Estimates, from a fitted model

# ML-estimated fundamental gap [eV]
VAl(SeO<sub>4</sub>)<sub>2</sub> is 2.8
Be<sub>2</sub>Tl<sub>2</sub>S<sub>7</sub> is 2.2
InSb3Al2 is 1.4
FeCoSiO<sub>4</sub> is 3.4
FeNaSe<sub>2</sub> is 0.8
monoclinic NaH<sub>4</sub>C<sub>2</sub>S<sub>2</sub>IN<sub>2</sub> (P2<sub>1</sub>/c) is 2.9
Na<sub>2</sub>CuO<sub>2</sub> is 1.7
BiWO4 is 2.8
RbHo0.97Er0.03S2 is 3.9
Ge0.9Sn0.1S is 1.5
Sr7(HfS3)5 is 1.6
CaAg<sub>2</sub>SnSe<sub>4</sub> is 1.3
CuCl<sub>1.95</sub>Br<sub>0.05</sub> is 2.3
NaLaSe3 is 1.8
Li<sub>3</sub>Sc<sub>2</sub>In<sub>3</sub>Se<sub>8</sub> is 1.7
Cs<sub>3</sub>Nb<sub>2</sub>As<sub>0.9</sub>Se<sub>11</sub>N<sub>0.1</sub> is 1.4
monoclinic Co<sub>1.5</sub>Ba<sub>0.5</sub>V<sub>2</sub>FeHO<sub>9</sub> (P2<sub>1</sub>/m) is 1.6
BaLi<sub>2</sub>Ge<sub>0.2</sub>Si<sub>0.8</sub>Se<sub>4</sub> is 2.9
Rb5Ga3Si3H6O16 is 5.7
Lu(GaS2)3 is 2.9
PH<sub>6</sub>C<sub>10</sub>Cl<sub>2</sub>O is 2.1
Cd<sub>2</sub>MoSeS<sub>7</sub> is 2.1
PrY3S6 is 2.3
Ni(BS<sub>2</sub>)<sub>2</sub> is 1.6